Approximate values from a learned model for materials that may not exist

With ML-DFT (r2SCAN), we obtain for a film of LuSi on InAlAs$_{2}$ (001) an interface energy of -0.10 J/m².